- ZnNiCoHf [I4/mmm]: ML-DFT-r2SCAN luminous transmittance T_lum for a 10 nm thin film 23.9 %
- Al₂Zr₄Yb₃Ge₈ [Immm]: ML-DFT-r2SCAN luminous transmittance T_lum for a 10 nm thin film 23.1 %
- ordered Zr₀.₅Ti₁.₅SnC [P3m1]: ML-DFT-r2SCAN luminous transmittance T_lum for a 10 nm thin film 25.5 %
- NiBe₂P [P2₁/m]: ML-DFT-r2SCAN luminous transmittance T_lum for a 10 nm thin film 31.9 %
- VLa₂Cd₄ [I4/mmm]: ML-DFT-r2SCAN luminous transmittance T_lum for a 10 nm thin film 24.2 %
- TiTaPdNi [P4mm]: ML-DFT-r2SCAN luminous transmittance T_lum for a 10 nm thin film 17.4 %
- CaIr2Sb3 [Cmcm]: ML-DFT-r2SCAN luminous transmittance T_lum for a 10 nm thin film 28.7 %
- SnAg₄ [I4/m]: ML-DFT-r2SCAN luminous transmittance T_lum for a 10 nm thin film 25.5 %